Estimates, from a fitted model

# ML-estimated E_g [electronvolts]; ML-estimated ΔH_f [eV per atom]; ML-estimated highest phonon frequency ω_max [cm⁻¹]
strontium calcium oxide (Sr0.94Ca0.06O) (Fm-3m, no. 225) = 5.67, -3.08, 333
K3VSeO3 (P21/m, no. 11) = 2.70, -2.07, 906
BaYBS4 = 3.22, -1.80, 762
Ge0.58Sn0.42Te = 0.46, -0.26, 161
Cd2BiV0.5P0.5O6 = 2.94, -1.78, 978
Hg3Ge2S7 = 2.38, -0.35, 429
Be0.6H6Mn3O10Zn0.4 = 2.12, -1.56, 2163
Mn0.94Fe0.06SiN2 = 3.39, -1.03, 947
BiBr0.84Cl0.16O = 2.75, -1.22, 499
cerium praseodymium indium oxide (Ce0.01Pr0.99InO3) = 4.06, -2.83, 616
Ti0.2Si0.8S2 = 2.17, -0.91, 633
Sr4SbPO = 1.49, -1.74, 346
K2Mo2Se1.94S0.06O11 = 3.29, -1.70, 1008
Na0.5GePb1.61Tl0.14S4 = 2.04, -0.58, 418
CsTa3S2O12 = 3.94, -2.39, 1141
aluminum copper selenide (Al1.85Cu0.27Se2.73) = 2.63, -1.02, 440
lithium chromium oxide (Li3CrO3) = 3.04, -2.28, 690
MnGaCrO4 = 3.02, -2.32, 689
barium zinc selenide (BaZn3Se4) = 2.68, -1.21, 248
BaAg2SiSe4 = 1.79, -0.90, 407
K2GeTe3 = 1.15, -0.73, 249
KRb2PO4 = 6.02, -2.49, 1032
Sr5Fe5O14 = 1.02, -2.31, 553
GaAs0.9703Ge0.0297 = 1.34, -0.40, 271
Ce2Be3Sb4S12 = 1.62, -1.05, 561
lithium cadmium zirconium selenide (Li2CdZrSe4) = 2.06, -1.25, 318
Ba1.3Sr0.7SO = 3.64, -2.68, 380
CdSb6Se8I4 = 1.50, -0.31, 226
ytterbium magnesium oxide (Yb2MgO4) = 4.49, -3.51, 648
Ta0.99Nb0.01NO = 2.27, -2.11, 848
YCuSe2 = 1.84, -1.41, 216
BaAl2O3S = 5.29, -3.09, 868